ML estimates for materials that may not exist (not first-principles results).

* SrPdAgZn2 (P4/nmm): ML-DFT-r2SCAN electronic DOS at the Fermi energy 0.404 per eV per atom
* Nb2Al2Bi2As3Se3 (P1, No. 1): ML-DFT-r2SCAN electronic DOS at the Fermi energy 0.285 per eV per atom
* CoAg4Al4 (P1, No. 1): ML-DFT-r2SCAN electronic DOS at the Fermi energy 0.242 per eV per atom
* Zr2ScBe5InAu (I-4, No. 82): ML-DFT-r2SCAN electronic DOS at the Fermi energy 0.463 per eV per atom
* Nb2AuIn (P4/mmm): ML-DFT-r2SCAN electronic DOS at the Fermi energy 0.614 per eV per atom
* Ni12RhSb3 (P4/mmm, No. 123): ML-DFT-r2SCAN electronic DOS at the Fermi energy 0.87 per eV per atom
* Hf2VCo (P4/mmm, No. 123): ML-DFT-r2SCAN electronic DOS at the Fermi energy 0.619 per eV per atom
* YbYGe (Pnma, No. 62): ML-DFT-r2SCAN electronic DOS at the Fermi energy 0.458 per eV per atom
* AsRuGa6 (P4/mmm, No. 123): ML-DFT-r2SCAN electronic DOS at the Fermi energy 0.373 per eV per atom
* Cu3VS8 (P6_3mc, No. 186): ML-r²SCAN+U electronic DOS at the Fermi energy 0.417 per eV per atom
* PdAu6Tl (I4/mmm, No. 139): ML-DFT-r2SCAN electronic DOS at the Fermi energy 0.300 per eV per atom
* Ni2FeSb (Fm-3m, No. 225): ML-DFT-r2SCAN electronic DOS at the Fermi energy 0.549 per eV per atom
* La2Cu4CoGe3 (P-4m2, No. 115): ML-DFT-r2SCAN electronic DOS at the Fermi energy 0.396 per eV per atom
* CsNb6S8 (R-3, No. 148): ML-DFT-r2SCAN electronic DOS at the Fermi energy 0.338 per eV per atom
* Sc4V24CuN6 (P63/mmc): ML-DFT-r2SCAN electronic DOS at the Fermi energy 0.76 per eV per atom
* Tb2MnGa6 (Pm, No. 6): ML-DFT-r2SCAN electronic DOS at the Fermi energy 0.317 per eV per atom
* Ca2Ti10NbVCo14 (P-4m2, No. 115): ML-DFT-r2SCAN electronic DOS at the Fermi energy 0.476 per eV per atom
* SrZn13 (Fm-3c, No. 226): ML-DFT-r2SCAN electronic DOS at the Fermi energy 0.140 per eV per atom
* Gd2Mg2Ga2AgSn2Au (I4mm, No. 107): ML-DFT-r2SCAN electronic DOS at the Fermi energy 0.264 per eV per atom
* O3MgZn4 (R-3m): ML-DFT-r2SCAN electronic DOS at the Fermi energy 0.078 per eV per atom
* HfNiGa (P-62m, No. 189): ML-DFT-r2SCAN electronic DOS at the Fermi energy 0.242 per eV per atom
* Ba2Pt4CuIr3 (P-4m2, No. 115): ML-DFT-r2SCAN electronic DOS at the Fermi energy 0.643 per eV per atom
* La4Au5Rb3 (Pm, No. 6): ML-DFT-r2SCAN electronic DOS at the Fermi energy 0.75 per eV per atom
* Mn4SiNi8GeP2 (P2_1/m, No. 11): ML-DFT-r2SCAN electronic DOS at the Fermi energy 0.418 per eV per atom